# Output of a DFT surrogate for known or invented materials (not simulated directly)

At the ML-r²SCAN shifted to the HSE06 gap+SOC level, K2HoBiTe2S2 [P-1] shows a photon energy hν at the 1 per micron onset of direct absorption of 1.70 eV.